Estimates for ideal, clean interfaces

Q: What does estimated r²SCAN+rVV10 give for monazite-type lanthanum vanadate (001) covered by hexagonal praseodymium (0001) (remark: this method failed a lab check: work of separation)?
A: The work of separation is 1.6 J/m².

Task: estimate the estimated r²SCAN+rVV10 result for cubic yttrium dodecaboride (111) covered by bcc potassium (110).
Answer: work of separation 1.46 J/m²